Estimates for ideal, clean interfaces

At the ML-predicted r2SCAN+rVV10 level, monoclinic Li3TaO4(001) covered by orthorhombic Ba2PdF6(100) shows a work per unit area to separate the interface into two free surfaces of 1 J/m2.

According to ML-predicted r2SCAN+rVV10, cubic Ta(110) covered by cubic LaRu2(111) has a work per unit area to separate the interface into two free surfaces of 3.1 J/m2.

According to ML-predicted r2SCAN+rVV10, Fm-3m Ir(100) on Fm-3m K2Te(111) (remark: this method failed a lab check: work of separation) has a work per unit area to separate the interface into two free surfaces of 1.3 J/m2.

According to ML-predicted r2SCAN+rVV10, cubic Mo3Si(100) covered by cubic HfW2(100) has a work per unit area to separate the interface into two free surfaces of 5.5 J/m2.

At the ML-predicted r2SCAN+rVV10 level, tetragonal ZnF2(100) covered by cubic LaS(100) (remark: this method failed a lab check: work of separation) shows a work per unit area to separate the interface into two free surfaces of 1.2 J/m2.

According to ML-predicted r2SCAN+rVV10, hexagonal WN(0001) covered by hexagonal LaCu2(0001) has a work per unit area to separate the interface into two free surfaces of 4.7 J/m2.

According to ML-predicted r2SCAN+rVV10, rhombohedral RbHoS2(0001) covered by cubic Ir(100) (remark: this method failed a lab check: work of separation) has a work per unit area to separate the interface into two free surfaces of 0.4 J/m2.

According to ML-predicted r2SCAN+rVV10, P6222 NbGe2(0001) on Pnma MgB4(100) (remark: this method failed a lab check: work of separation) has a work per unit area to separate the interface into two free surfaces of 1.9 J/m2.